Machine-learning estimates, not calculations

When a palladium(111)/YMg(110) junction is calculated with estimated r2SCAN+rVV10, the W_sep is 4.21 J m-2.
We ran estimated r2SCAN+rVV10 on I4/mcm Mo5Si3(100) on P4/nmm LiOH(001) (remark: this method failed a lab check: work of separation) and found that its W_sep is 0.81 J m-2.
When a strontium selenide (100)/NaScO2(10-14) junction is calculated with estimated r2SCAN+rVV10, the W_sep is 0.51 J m-2.
We ran estimated r2SCAN+rVV10 on a RuIn3(001)/silver oxide (100) junction and found that its W_sep is 2.74 J m-2.
We ran estimated r2SCAN+rVV10 on a tantalum diboride (10-11)/beryllium sulfide (110) junction (remark: this method failed a lab check: work of separation) and found that its W_sep is 0.71 J m-2.
We ran estimated r2SCAN+rVV10 on a NdPt2(110)/niobium-tin(110) junction and found that its W_sep is 4.84 J m-2.
We ran estimated r2SCAN+rVV10 on a niobium triselenide (001)/gallium antimonide (110) junction (remark: this method failed a lab check: work of separation) and found that its W_sep is 0.4 J m-2.
When a lead(001)/Al-terminated vanadium aluminum carbide (0001) stack is calculated with estimated r2SCAN+rVV10 (remark: this method has passed no lab check, and failed one on pairs that react), the W_sep is 1.38 J m-2.
We ran estimated r2SCAN+rVV10 on a palladium diarsenide (110)/silver aluminate (10-10) junction (remark: this method failed a lab check: work of separation) and found that its W_sep is 0.68 J m-2.
We ran estimated r2SCAN+rVV10 on a cesium(110)/Zr3AlN(021) junction and found that its W_sep is 0.83 J m-2.
We ran estimated r2SCAN+rVV10 on Pnnm RuAs2(001) on P63/mmc MoTe2(0001) and found that its W_sep is 0.88 J m-2.
When a Nb3Au(100)/GeAsSe(001) junction is calculated with estimated r2SCAN+rVV10 (remark: this method failed a lab check: work of separation), the W_sep is 2.61 J m-2.